At the ML-r²SCAN level, discandium trisulfide (Sc2S3) [Pnma, #62] (at 300 K) shows a κ_L along c of 3.40 W/m-K. At the ML-r²SCAN level, AgPS3 [R3, #146] (at 300 K) shows a κ_L along c of 0.60 W/m-K. At the ML-r²SCAN level, LaV3O8 [Cmc21, #36] (at 300 K) shows a κ_L along c of 1.97 W/m-K. According to ML-r²SCAN, SrRh2(As2O7)2 [P-1, #2] (at 300 K) has a κ_L along c of 1.92 W/m-K. At the ML-r2SCAN+U level, MgGa2GeS6 [P2/m, #10] (at 300 K) shows a κ_L along c of 2.32 W/m-K. According to ML-r²SCAN, NaYBi2SF8 [P4/nmm] (at 300 K) has a κ_L along c of 1.32 W/m-K. According to ML-r2SCAN+rVV10, BaMgPbSe3 [P21/c, #14] (at 300 K) has a κ_L along c of 0.77 W/m-K. According to ML-r²SCAN, CsMnCr2O8 [P-1, #2] (at 300 K) has a κ_L along c of 0.81 W/m-K. At the ML-r²SCAN level, BaLa2(Te3O8)(TeO3)2 [C2/c, #15] (at 300 K) shows a κ_L along c of 0.93 W/m-K. At the ML-r2SCAN+U level, GaAlCr2O6 [R3, #146] (at 300 K) shows a κ_L along c of 21.4 W/m-K. At the ML-r2SCAN+U level, C3H5N9O3 [P21, #4] (at 300 K) shows a κ_L along c of 1.92 W/m-K. According to ML-r2SCAN+rVV10, BaYAgTe3 [P21/m, #11] (at 300 K) has a κ_L along c of 1.10 W/m-K. According to ML-r²SCAN, SrTl2Te4 [I41/a] (at 300 K) has a κ_L along c of 0.54 W/m-K. According to ML-r²SCAN, BiAuO3 [P4/mbm, #127] (at 300 K) has a κ_L along c of 2.45 W/m-K. At the ML-r2SCAN+rVV10 level, calcium dichloride (CaCl2) [Pnnm, #58] (at 300 K) shows a κ_L along c of 3.36 W/m-K. At the ML-r²SCAN level, ScAlN2 [Pmc21] (at 300 K) shows a κ_L along c of 54 W/m-K.